Calculated results with some random noise added

zincblende Si0.5Ge0.5, Sb–Sb complex (Sb_Si–Sb_Si), modeled as an ordered alloy by approximate HSE06 => binding energy (positive if they attract) (Fermi level at the valence band's top) -0.38 eV
α-quartz SiO2 (P3221, trigonal), Mg–S complex (Mg_Si–S_O) by approximate HSE06 => binding energy (positive if they attract) (Mg_Si(-1) + S_O(0) → Mg_Si–S_O(-1)) 1.9 eV
wurtzite AlN (P63mc), Ga on Al's site next to Hf on Al's site by approximate HSE06 => binding energy (positive if they attract) (Ga_Al(0) + Hf_Al(-1) → Ga_Al–Hf_Al(-1)) 0.98 eV
4H-SiC (P63mc), B on C's site next to Ga on Si's site by approximate HSE06 => binding energy (positive if they attract) (B_C(0) + Ga_Si(0) → B_C–Ga_Si(0)) 1.01 eV
rocksalt MgO, N–Ti complex (N_O–Ti_Mg) by approximate HSE06 => binding energy (positive if they attract) (Fermi level at the conduction band's bottom) 0.09 eV
polar orthorhombic HfO2 (Pca21, orthorhombic), Y–Y complex (Y_Hf–Y_Hf) by approximate HSE06 (remark: the host may rearrange around Y_Hf–Y_Hf(+1); the host may rearrange around Y_Hf(+1)) => binding energy (positive if they attract) (Y_Hf(0) + Y_Hf(+1) → Y_Hf–Y_Hf(+1)) 0.14 eV
anatase (TiO2), Nb–Y complex (Nb_Ti–Y_Ti) by approximate HSE06 (remark: the host may rearrange around Nb_Ti–Y_Ti(+2); the host may rearrange around Y_Ti(+1)) => binding energy (positive if they attract) (Nb_Ti(+1) + Y_Ti(+1) → Nb_Ti–Y_Ti(+2)) 0.09 eV
wurtzite ZnO (P63mc), Al on Zn's site next to Mg on Zn's site by approximate HSE06 => binding energy (positive if they attract) (between neutral defects) 0.46 eV
diamond cubic Si (Fd-3m, cubic), Ge–vacancy complex (Ge_Si–Vac_Si) by approximate HSE06 (remark: the host may rearrange around Ge_Si–v_Si(-2); the host may rearrange around v_Si(-2)) => binding energy (positive if they attract) (Ge_Si(0) + v_Si(-2) → Ge_Si–v_Si(-2)) -0.21 eV
ordered Hf0.5Zr0.5O2 (Pc, monoclinic), Sc–Sr complex (Sc_Hf–Sr_Hf), modeled as an ordered alloy by approximate HSE06 (remark: the host may rearrange around Sc_Hf–Sr_Hf(+1); the host may rearrange around Sr_Hf(+1)) => binding energy (positive if they attract) (Sc_Hf(0) + Sr_Hf(+1) → Sc_Hf–Sr_Hf(+1)) 0.74 eV
h-BN, Al–C complex (Al_B–C_B) by approximate HSE06 => binding energy (positive if they attract) (Al_B(0) + C_B(+1) → Al_B–C_B(+1)) 0.49 eV
monoclinic Ga2O3, Fe–Zn complex (Fe_Ga–Zn_Ga) by approximate HSE06 => binding energy (positive if they attract) (Fe_Ga(0) + Zn_Ga(+1) → Fe_Ga–Zn_Ga(+1)) 0 eV
beta-Si3N4 (P63/m, hexagonal), Mg–Ti complex (Mg_Si–Ti_Si) by approximate HSE06 => binding energy (positive if they attract) (Mg_Si(-2) + Ti_Si(0) → Mg_Si–Ti_Si(-2)) 0.28 eV
zinc-blende GaP (F-43m), vacancy of Ga next to a vacancy of P by approximate HSE06 (remark: v_Ga can rearrange into a lower defect; v_P can rearrange into a lower defect) => binding energy (positive if they attract) (v_Ga(-3) + v_P(+1) → v_Ga–v_P(-2)) 2.62 eV
baddeleyite (ZrO2), Ca–vacancy complex (Ca_Zr–Vac_O) by approximate HSE06 => binding energy (positive if they attract) (Ca_Zr(-2) + v_O(0) → Ca_Zr–v_O(-2)) -0.22 eV
zincblende InP (F-43m, cubic), P–Sn complex (P_In–Sn_In) by approximate HSE06 => binding energy (positive if they attract) (Fermi level at the conduction band's bottom) 0.54 eV